Estimates for ideal, clean interfaces

Fd$\bar{3}$m NdMg$_{2}$(110)/I4/mcm Ba$_{3}$SiO$_{5}$(112) by ML-r2SCAN+rVV10 (remark: this method failed a lab check: work of separation) → work of separation (WoS) 0.97 J/m²
P6/mmm NbAu$_{2}$(10$\bar{1}$1)/Fm$\bar{3}$m ZrB$_{12}$(100) by ML-r2SCAN+rVV10 → work of separation (WoS) 3.07 J/m²
I-4 ZnAl2Te4(100) on R-3m LaCuO2(01-12) by ML-r2SCAN+rVV10 → work of separation (WoS) 0.26 J/m²
Fm$\bar{3}$m Co(100)/Pm$\bar{3}$m HoRh(111) by ML-r2SCAN+rVV10 → work of separation (WoS) 3.44 J/m²
Pm$\bar{3}$m FeRh(100)/P2$_{1}$/c SrBiO$_{3}$(011) by ML-r2SCAN+rVV10 (remark: this method failed a lab check: work of separation) → work of separation (WoS) 3.46 J/m²
Pm$\bar{3}$m NiAl(110)/I4/mmm Y$_{2}$BiO$_{2}$(001) by ML-r2SCAN+rVV10 → work of separation (WoS) 2.67 J/m²
R$\bar{3}$m B$_{13}$C$_{2}$(0001)/P6$_{3}$/mmc Nb$_{2}$AlC(0001) by ML-r2SCAN+rVV10 → work of separation (WoS) 5.6 J/m²
Fm$\bar{3}$m DyH$_{2}$(111)/F$\bar{4}$3m SiC(111)B by ML-r2SCAN+rVV10 (remark: this method failed a lab check: work of separation) → work of separation (WoS) 3.23 J/m²
Pm$\bar{3}$m TmTl(110)/Pna2$_{1}$ CdP$_{2}$(110) by ML-r2SCAN+rVV10 (remark: this method failed a lab check: work of separation) → work of separation (WoS) 1.55 J/m²
Pm-3m MgPd(100) on Pbcn FeAl3Si2(100) by ML-r2SCAN+rVV10 → work of separation (WoS) 3.5 J/m²
I4/mcm Mo$_{5}$Ge$_{3}$(110)/R$\bar{3}$m NaHF$_{2}$(01$\bar{1}$2) by ML-r2SCAN+rVV10 (remark: this method failed a lab check: work of separation) → work of separation (WoS) 0.95 J/m²
P$\bar{3}$m1 Hf$_{2}$N$_{2}$S(01$\bar{1}$1)/R$\bar{3}$m NaN$_{3}$(01$\bar{1}$2) by ML-r2SCAN+rVV10 → work of separation (WoS) 0.7 J/m²
I$\bar{4}$ Ni$_{3}$P(110)/Im$\bar{3}$m Li(110) by ML-r2SCAN+rVV10 → work of separation (WoS) 2.27 J/m²
Pm-3m BaSnO3(100) on Pm-3m KMgH3(110) by ML-r2SCAN+rVV10 → work of separation (WoS) 1.27 J/m²
Ir(001)/MoO$_{2}$(100) interface by ML-r2SCAN+rVV10 (remark: this method has passed no lab check, and failed one on pairs that react) → interfacial cleavage energy 2.27 J/m²
Fm-3m Ir(111) on P63/mmc Tm(0001) by ML-r2SCAN+rVV10 → work of separation (WoS) 5.15 J/m²